Estimated by a model fitted to DFT

Compound	Theory	Remark	W_sep [J m-2]
Pm-3m LuPd(110) on Pnma LaLuO3(001)	surrogate r2SCAN+rVV10	this method failed a lab check: work of separation	2.15